These calculated values have been blurred a little, so none is exact.

The table lists the approximate PBE0 trap level E_t − E_v (0/-) for the Sc_Hf–Sr_Hf complex in polar orthorhombic HfO2 (Pca2_1) as about 1.0 eV.
Using approximate r²SCAN, we find that the trap level E_t − E_v (6+/5+) for N on O's site next to interstitial H in monoclinic ZrO2 (P21/c) (remark: N_O–H_i(+6) may not be converged; N_O–H_i(+5) may not be converged) is 0.7 eV.
The trap level E_t − E_v (0/-) for the Vac_Si–H_i complex in low quartz (SiO2) (remark: v_Si–H_i(-1) may not be converged), according to approximate PBE0, is about 3.8 eV.
In approximate HSE06, the trap level E_t − E_v (-/2-) associated with the Cd_Ga–F_i complex in hexagonal GaN (remark: Cd_Ga–F_i can rearrange into a lower defect) is about 1.45 eV.
The approximate HSE06 trap level E_t − E_v (3+/0) for B on C's site next to a vacancy of Si in 4H-SiC (P63mc) (remark: B_C–v_Si(0) can rearrange into a lower defect; B_C–v_Si can rearrange into a lower defect) is about 0.35 eV.
For the trap level E_t − E_v (0/-) for the P_C–Ti_Si complex in 4H-SiC (P6_3mc) (remark: at or just beyond a band edge in HSE06), the approximate HSE06 value is about 3.35 eV.
We consider the Cl_S–W_Mo complex in molybdenite (MoS2) (P6_3/mmc), for which the approximate r²SCAN trap level E_t − E_v (+/0) is 0.62 eV.
Approximate HSE06 trap level E_t − E_v (-/2-) for the Mg_Hf–Vac_O complex in HfZrO4 (Pc, ordered mixed crystal): 5.12 eV.
